Estimates, from a fitted model

# ML-estimated bulk modulus [GPa]; ML-estimated thermal conductivity [W/(cm K)]; ML-estimated enthalpy of formation [eV/at.]; ML-estimated Debye temperature [K]; ML-estimated volume per atom [Å³]
KAlGe2O6 is 80, 0.0365, -2.4, 496, 13.0
PtH is 210, 0.452, 0.09, 262, 8.8
OCrSb is 71, 0.102, -1.2, 309, 16.2
CdCl is 23, 0.0127, -1.0, 160, 26
TlAlTe2 is 23, 0.0061, -0.52, 153, 31
Be2Er is 90, 0.245, -0.14, 401, 15.1
Gd3Co5O12 is 180, 0.057, -2.3, 487, 11.1
Ba0.8Zn0.2SrF4 is 60, 0.0154, -4.0, 318, 16.4
NaIn(MnO3)2 is 160, 0.0366, -1.9, 517, 10.5
Sr(HS)2 is 21, 0.0391, -1.1, 236, 20
Fe0.5Co8.5S8 is 110, 0.075, -0.50, 424, 14.2
Fe2Ga is 140, 0.204, -0.13, 394, 12.5
Hf2TiSn3 is 110, 0.103, -0.46, 265, 21
Ba0.71Sr0.29Pd1.93As2 (I4/mmm) is 73, 0.233, -0.8, 248, 21
SmCuO3 is 160, 0.0418, -2.3, 431, 11.3
O2Sm is 170, 0.0498, -3.3, 418, 13.4
Sc2Ni2C is 140, 0.198, -0.54, 405, 13.8
Nb8Cr2O23 is 160, 0.0205, -2.8, 521, 12.1
CaAl1.75Fe0.25O4 is 100, 0.0418, -3.3, 513, 13.7
Co2Mo3C is 300, 0.076, -0.09, 444, 12.1
ZrF2 is 80, 0.070, -3.3, 382, 13.1
Li2TeO2 is 43, 0.0252, -1.7, 311, 13.8
NaAl3As4Fe is 47, 0.0343, -0.54, 280, 21
Er2Pd2O7 is 210, 0.0481, -2.2, 440, 11.5